Neural-network predictions (not simulated directly)

[ML-r²SCAN+rVV10 with HSE06 band edges] Pm-3m PrHg(100) on P63/mmc YCuO2(11-22) (remark: this method failed a lab check; 4f levels left out): n-type SBH = 1.13 eV